Estimates, from a fitted model

Columns: ML-estimated band gap [eV]; ML-estimated fusion temperature [K]; ML-estimated thermal conductivity κ [W/(cm K)]; ML-estimated bulk modulus [GPa]
NiH2S0.97Se0.03O5: 4.7 914 0.0333 61
EuGa2Se3.99O0.01: 2.2 1291 0.0136 37
Cs4Ca0.42Hg0.58Se4HO0.5: 1.8 799 0.00352 16
Bi0.99In1.01Se3: 0.9 988 0.0060 38
K0.5Cs0.5AuI3: 1.1 704 0.00439 14
ClNd3O4: 4.4 2192 0.0311 90
Dy0.99Yb0.01Cl3: 6.2 977 0.0129 28
Bi0.05Sb1.95Te3: 0.23 868 0.0128 36
BiGeTe3: 0.15 840 0.0071 35
Li0.4K3.6SrSe3: 2.9 1185 0.0126 23
Al2CdNaS6Y: 3.3 1325 0.0119 44
HoIO: 4.5 1753 0.0309 41
Br3Cs2F3Sn2: 3.2 619 0.0052 15
I2O7: 3.1 465 0.056 28
Ga4Ir2S3Te8Zn2: 1.0 1166 0.0142 46
NiBr: 1.5 848 0.109 27